| crystal | symmetry | functional | r²SCAN orientation-averaged coefficient of linear thermal expansion at 300 K [ppm/K] |
|---|---|---|---|
| MgNi2Si2 | P-3m1 | ML-r²SCAN, quasi-harmonic to first order | 11.8 |